| Compound | Space group | Case | Method | Remark | Result |
|---|---|---|---|---|---|
| PaAgTc2 | Fm-3m, No. 225 | (210) surface | ML-r2SCAN+rVV10 | - | specific surface energy 1.8 J/m^2 |
| ArCoSnPSe2 | P212121 | - | ML-r2SCAN+rVV10 | - | shear elastic modulus 30 GPa |
| amorphous SiO2/HfO2 with an oxide layer of 75% Mo and 25% Be | - | - | ML-r2SCAN | a learned potential made the glass; this method failed a lab check; the HfO2 is largely crystalline | ΔVt -0.12 V |
| SrSb2 | P-3m1, No. 164 | - | ML-r2SCAN+rVV10 | - | formation energy -0.7 eV atom⁻¹ |
| NiGe3O6 | Cmmm, No. 65 | (100) surface | an ML model of the study of adsorption in HSE06+D4 (starting from r2SCAN's structures) | - | HSE06-D4 Ead of N 2.2 eV |
| amorphous Ni50Al35Na9Zr6 oxide | - | - | ML-r2SCAN | a learned potential made the glass | εs 11 |
| HfCuZn4 | P4/mmm, No. 123 | (001) surface | ML-r2SCAN | - | work function φ 4.1 eV |
| Cu4Al3Ge3O12Br | P-43n, No. 218 | (110) surface, from the bulk band edges | ML-HSE06 | - | VBM depth below vacuum 7.0 eV |